Rough figures, taken from calculations and perturbed at random

crystal; space group; system; method; remark; result
2H-WS2; P63/mmc; C on S's site next to a vacancy of W; approximate HSE06; -; energy of the -1/-2 transition above the valence band top 0.88 eV
alpha-GaN; -; As_N-Li_Ga pair; approximate HSE06; "As_N–Li_Ga(+4) can rearrange into a lower defect; As_N–Li_Ga(+4) may not be converged; As_N–Li_Ga(+2) can rearrange into a lower defect; As_N–Li_Ga(+2) has rearranged away from the named sites; As_N–Li_Ga can rearrange into a lower defect; a lower state of As_N–Li_Ga(+4) may be missing"; thermodynamic charge transition level (+4/+2) from the valence band -0.12 eV
sapphire (Al2O3); -; Hf substituting for Al; approximate HSE06; some electrons of Hf_Al(-2) may be the host's own; -1/-2 charge-state transition energy above the VBM 8.12 eV
polar orthorhombic HfO2; -; La_Hf-La_Hf pair; approximate HSE06; the host may rearrange around La_Hf–La_Hf(+1); E(+1/0) − E_VBM 0.44 eV
bixbyite Sc2O3; -; Sc vacancy; approximate HSE06; -; transition level above valence band (0/-3) 1.83 eV
Hf0.5Zr0.5O2 in hafnia's polar orthorhombic form, with Hf and Zr in alternate (001) planes; -; nearest-neighbour configuration of Ga on the Hf sublattice and a single O vacancy; approximate HSE06; -; ε(-2/-3) − E_V 4.83 eV
wurtzite AlN; P63mc; nearest-neighbor pair of hafnium at an aluminum site and a Be_Al substitution; approximate HSE06; -; location of ε(0/-1) above the valence band edge 5.14 eV
InGaZnO4; P2/m; Mg replacing a Zn atom paired with a F interstitial, an ordered alloy; approximate HSE06; "Mg_Zn–F_i(+1) can rearrange into a lower defect; Mg_Zn–F_i can rearrange into a lower defect; the host may rearrange around Mg_Zn–F_i(+1)"; +1/0 level relative to the VBM 0.89 eV
bixbyite In2O3; -; In vacancy adjacent to Ga occupying one In site; approximate HSE06; the host may rearrange around Ga_In–v_In(+1); thermodynamic charge transition level (+1/0) from the valence band 0.8 eV
MgO; Fm-3m; Mg vacancy directly beside a vacancy on the Mg sublattice; approximate HSE06; "the host may rearrange around v_Mg–v_Mg(+1); a lower state of v_Mg–v_Mg(+1) may be missing; v_Mg–v_Mg(0) can rearrange into a lower defect; the host may rearrange around v_Mg–v_Mg(0)"; transition level above valence band (+1/0) 0.34 eV
alpha-quartz SiO2; -; C on Si's site next to Mg on Si's site; approximate HSE06; C_Si–Mg_Si can rearrange into a lower defect; transition level for -1/-2 relative to the VBM 3.24 eV
zircon-type ZrSiO4; -; one Al atom in place of a host Si atom immediately neighbouring substitutional Y on the Zr site; approximate HSE06; -; transition level for 0/-1 relative to the VBM 0.33 eV
fluorite CaF2; -; O on F's site next to interstitial H; approximate HSE06; -; +1/0 ionization level above the VBM 2.15 eV
β-Si3N4; -; O atom occupying a N site paired with Si at a N site; approximate HSE06; -; transition level above valence band (-1/-2) 4.37 eV
silicon; -; Au_Si substitutional defect with substitutional In on the Si site as its nearest neighbour; approximate HSE06; -; +1/0 ionization level above the VBM 0.44 eV
monoclinic ZrO2; -; vacancy left by a missing Zr atom immediately neighbouring an interstitial H atom; approximate HSE06; "the host may rearrange around v_Zr–H_i(+1); the host may rearrange around v_Zr–H_i(0)"; +1/0 thermodynamic level (from VBM) 1.26 eV
bulk hexagonal BN; -; 1NN complex of Si substituting for B with B at a site normally held by N; approximate HSE06; -; 0/-1 thermodynamic level (from VBM) 3.33 eV
zinc-blende GaAs; -; vacancy on the arsenic site beside copper at a gallium site; approximate HSE06; -; transition level above valence band (+1/-1) 0.62 eV
cubic diamond (C); -; B on C's site next to S on C's site; approximate HSE06; -; E(+1/0) − E_VBM 3.98 eV
4H-SiC; -; Sc on Si's site next to interstitial F; approximate HSE06; -; location of ε(0/-2) above the valence band edge 1.48 eV
zinc-blende ZnSe; -; vacancy of Se next to a vacancy of Zn; approximate HSE06; -; 0/-2 level relative to the VBM 1.85 eV
Si2N2O; Cmc21; F on O's site next to P on Si's site; approximate HSE06; "some electrons of F_O–P_Si(-4) may be the host's own; F_O–P_Si(-4) may not be converged"; thermodynamic charge transition level (-2/-4) from the valence band 6.64 eV
hafnon, HfSiO4; -; single N atom replacing O immediately neighbouring one F atom in place of a host O atom; approximate HSE06; "F_O–N_O(+5) may not be converged; the host may rearrange around F_O–N_O(+5)"; location of ε(+5/+3) above the valence band edge 0.41 eV
C-type Y2O3; -; N at an O site paired with a missing O atom; approximate HSE06; -; transition level above valence band (+1/0) 3.43 eV